| Compound | Space group | System | Theory | Remark | VBM depth below vacuum [eV] |
|---|---|---|---|---|---|
| tetragonal CuScTe2 | P42_12 | (100) slab, from the bulk band edges | ML-r2SCAN+rVV10 | - | 5.0 |
| orthorhombic NaCdBr3 | Pnma | (102) slab, from the bulk band edges | ML-r2SCAN+rVV10 | - | 7.1 |
| Ba4Zr3Se10 | I4/mmm | (102) surface, from the bulk band edges | ML-HSE06 | - | 5.2 |
| Tl2In2Te2SeS | P1 | (001) surface, from the bulk band edges | ML-r2SCAN+rVV10 | - | 5.0 |
| orthorhombic NdBO3 | - | (101) slab, from the bulk band edges | ML-HSE06 | 4f levels left out | 6.6 |
| rhombohedral Y2(CN2)3 | R-3c | (11-20) slab, from the bulk band edges | ML-r2SCAN | - | 7.1 |
| triclinic Ac2ZrMo3O12 | P1 | (001) slab, from the bulk band edges | ML-HSE06 | - | 5.3 |
| monoclinic NaCaAlGeO5 | P2_1 | (110) slab, from the bulk band edges | ML-r2SCAN | - | 6.4 |
| trigonal LaTiAsO6 | P312 | (11-20) slab, from the bulk band edges | ML-HSE06 | - | 8.4 |
| monoclinic Ca2RhTaO6 | P2_1/c | (001) slab, from the bulk band edges | ML-r2SCAN | - | 4.0 |
| cubic Mg7VO8 | Fm-3m | (111) slab, from the bulk band edges | ML-r2SCAN+U | - | 3.6 |
| FrNa3Cr2O8 | Pnma | (012) surface, from the bulk band edges | ML-HSE06 | - | 7.3 |
| monoclinic RbNaCdO2 | C2/c | (20-1) slab, from the bulk band edges | ML-HSE06 | - | 3.9 |
| monoclinic Ca2As2Se6 | P2_1/c | (011) slab, from the bulk band edges | ML-HSE06 | - | 6.0 |
| low-temperature lawsonite CaAl2Si2O7(OH)2·H2O | Pna2_1 | (100) slab, from the bulk band edges | ML-r2SCAN | - | 7.3 |
| Fe2(SeS4)3 | P-1 | (100) surface, from the bulk band edges | ML-r2SCAN+U | - | 5.7 |
| hexagonal Ac3VO7 | P6_3 | (10-11) slab, from the bulk band edges | ML-r2SCAN | - | 5.6 |
| triclinic C18H14N2O2 | P-1 | (301) slab, from the bulk band edges | ML-HSE06 | - | 5.9 |
| Sr2P4Se13 | P-1 | (301) surface, from the bulk band edges | ML-HSE06 | - | 6.1 |
| triclinic Zr3NiO7 | P-1 | (10-1) slab, from the bulk band edges | ML-HSE06 | - | 6.6 |
| Mg2GaAsN4 | Pmn21 | (110) surface, from the bulk band edges | ML-r2SCAN | - | 4.9 |
| orthorhombic Al2Te3 | Pbcn | (001) slab, from the bulk band edges | ML-r2SCAN+U | - | 5.6 |
| Zn3GeO4 | P212121 | (100) surface, from the bulk band edges | ML-r2SCAN | - | 5.8 |
| rhombohedral CaMgSe2 | R-3m | (10-17) slab, from the bulk band edges | ML-HSE06 | - | 5.4 |